Estimated by a model fitted to DFT

The 1NN complex of a single Li atom replacing Zr with Sr occupying one Zr site in monoclinic ZrO2 (space group P21/c) was studied in estimated HSE06, where its Fermi-level-dependent binding energy at mid-gap equals -0.73 eV. Within ML-estimated HSE06, Li at an interstitial site paired with an extra Mn atom between lattice sites at nearest-neighbour distance in wurtzite GaN is found to have a binding energy of the complex formed via Li_i(+1) + Mn_i(+3) → Li_i–Mn_i(+4) of -1.13 eV.